These calculated values have been blurred a little, so none is exact.

We consider Cl on O's site next to F on O's site in monoclinic ZrO2 (P21/c), for which the approximate HSE06 double donor level (2+/+) above Ev is about 5.05 eV.
The approximate r2SCAN prediction for the pairing energy (positive if bound) for Ba_{Hf}′′ + In_{Hf}′ ⇌ (Ba_{Hf}–In_{Hf})′′′ of Ba on Hf's site next to In on Hf's site in monoclinic HfO2 (P21/c) is about -0.23 eV.
What does approximate HSE06 give for the 3D migration energy barrier Em of Te migration by the vacancy mechanism in AlAs (F-43m, zinc-blende, on As's site, paired with a vacancy of As, charge 0)? about 2.58 eV.
The predicted ΔSBH for electrons for As substituting for Si in plane 4 (site 1, 4 Si neighbors) at the a-Ti0.50Si0.50/Si interface, sample 11, using approximate r²SCAN (VASP, relaxed), is about -0.41 eV.
For the electron Schottky barrier for PdSb2 on 4H-SiC(0001) (remark: this method failed its lab check), the approximate r²SCAN with HSE06 band edges value is 1.6 eV.
For the CaZrxTi1−xO3 (x = 0.25)/KSbO3 heterojunction grown on SrTiO3(001), the Ev(CaZr0.25Ti0.75O3) - Ev(KSbO3) expected from approximate dielectric-dependent hybrid+SOC is 0.61 eV.
For O migration by the interstitial mechanism in SiC (F-43m, 3C, charge 0) (remark: r2SCAN's barrier changed by +0.33 eV from the smaller supercell to the larger, so it may not be converged in the cell's size), approximate HSE06 gives the 3D migration energy barrier Em as about 3.5 eV.
Using approximate r2SCAN, we find that the total energy with the impurity replacing Ge in the interior of Ge minus that with it at the main interface site for Cl as an interstitial at the interface of Ge on Si(110) (1.59×10¹⁴ per cm²) (remark: another sort of site lies lower) is -0.1 eV.
The donor level (+/0) above Ev that approximate HSE06 assigns to the W–Zr complex (W_{Hf}–Zr_{Hf}) in monoclinic HfO2 (P21/c, #14) is about 3.30 eV.
The approximate PBE0 transition level (0/2−) above Ev for the In–Lu complex (In_{Hf}–Lu_{Hf}) in monoclinic HfO2 (P21/c, #14) (remark: the host may rearrange around In_Hf–Lu_Hf(0)) is 1.67 eV.
Estimated work of separation per unit area for CaF2(110) covered by Sr2GeSe4(100) (approximate r²SCAN+rVV10): 0.30 J m⁻².
